Q: What does ML-DFT-HSE06 give for a triclinic Ba$_3$Nb$_2$O$_2$(PO$_4$)$_4$(001) slab (P$\bar{1}$) (from the bulk band edges)?
A: The ionization potential is 7.81 eV.